Predictions of a model fitted to DFT for real and hypothetical materials (not simulated directly):

At the ML-HSE06 level, glassy Mg/Ti-doped SiO₂ (4 cation % Mg and 3 cation % Ti) (remark: a learned potential made the glass) shows a predicted energy gap including band tails of 5.17 eV.
At the ML-r2SCAN level, Na₃AlSb₂ (space group No. 72) (at 300 kelvin) shows a κL (isotopically pure) of 0.89 W/m·K.
At the ML-r2SCAN level, the (110) surface plane of BaYHf₂N₄ (space group No. 74) shows a work function φ of 1.65 eV.
According to ML-r2SCAN with HSE06 band edges, Zr₃In/SiGe(001) (remark: this method failed a lab check) has an n-SBH of 0.42 eV.
According to ML-r2SCAN, the (103) surface plane of Ca₄As₂O (space group No. 139) (from the bulk band edges) has a VBM depth below vacuum of 2.20 eV.
At the ML-r2SCAN level, the (131̄) surface plane of K₃Mg₂PaS₆ (space group No. 12) shows a VBM depth below vacuum of 4.77 eV.
At the ML-r2SCAN+D3 level, glassy Ga₂₀Ge₆₅Si₁₅ (remark: a learned potential made the glass) shows a form. energy of -0.27 eV/atom.
According to ML-r2SCAN+rVV10 with HSE06 band edges, the interface between Os(0001) and TiO2-terminated cubic perovskite-structured SrTiO₃(001) has an n-SBH of 0.44 eV.
At the ML-r2SCAN level, La₂Rh₂Pd₄B (space group No. 123) shows a predicted Eg of 0.00 eV.
At the ML-r2SCAN+rVV10 with HSE06 band edges level, TiO₂(101) [P4₂/mnm]/Ge(110) shows a valence band offset (TiO₂ relative to Ge) of -2.90 eV.
According to ML-r2SCAN, Ge and Zr on each other's sites in Mn2ZrGe (space group Fm-3m) (charge: 0) has a total energy change on exchanging the positions of two nearby atoms of 0.97 eV.
At the ML-r2SCAN+rVV10 with HSE06 band edges level, the interface between Nb(110) and orthorhombic perovskite-structured SrSnO₃(001) shows an n-SBH of -0.23 eV.